SnRbH5 in No. 46 / ML-HSE06 / estimated min. direct gap: 3.50 eV
VSnBiO6 in No. 163 / ML-HSE06 / estimated min. direct gap: 1.88 eV
RhTiAc2O6 in No. 12 / ML-HSE06 / estimated min. direct gap: 2.22 eV
Cs4NaVWO4F8 in Cm / ML-HSE06 / estimated min. direct gap: 4.89 eV
Ag2Sc4O7 in P63/mmc / ML-HSE06 / estimated min. direct gap: 3.97 eV
BiNaF4 in No. 62 / ML-HSE06 / estimated min. direct gap: 6.32 eV
Tl3TeSe3Cl in R3m / ML-HSE06 / estimated min. direct gap: 1.51 eV
TaAg3Se4 in No. 215 / ML-r²SCAN+rVV10 / estimated min. direct gap: 2.26 eV
GaInTe3 in No. 8 / ML-r2SCAN / estimated min. direct gap: 0.86 eV
Al2FeMg2Si3O13 in No. 11 / ML-r²SCAN+U / estimated min. direct gap: 0.98 eV
Na3BO3 in No. 63 / ML-HSE06 / estimated min. direct gap: 4.62 eV
W6Ra2BaS3O27 in No. 4 / ML-GW (G0W0 from r²SCAN) / estimated min. direct gap: 4.57 eV
RbNi2H3Se2O10 in C2/m / ML-r2SCAN / estimated min. direct gap: 3.14 eV
CaIBr in No. 164 / ML-r2SCAN / estimated min. direct gap: 4.67 eV
H3AcU2O9 in No. 164 / ML-r2SCAN / estimated min. direct gap: 2.27 eV
SnMgAg2Te4 in No. 82 / ML-r2SCAN / estimated min. direct gap: 0.68 eV
Nb2PdMg2O8 in No. 2 / ML-r2SCAN / estimated min. direct gap: 1.58 eV
BaSiS3 in No. 11 / ML-r2SCAN / estimated min. direct gap: 2.96 eV
OsMnPbO6 in No. 163 / ML-HSE06 / estimated min. direct gap: 1.22 eV
CaHfV2O8 in No. 12 / ML-r2SCAN / estimated min. direct gap: 3.38 eV
VAgNO5 in No. 1 / ML-r²SCAN+U / estimated min. direct gap: 0.95 eV
TeSCl2 in Cmm2 / ML-r²SCAN+rVV10 / estimated min. direct gap: 2.31 eV
TiCrCoO4 in No. 91 / ML-r²SCAN+U / estimated min. direct gap: 1.75 eV
C12H12F12 in No. 2 / ML-HSE06 / estimated min. direct gap: 8.73 eV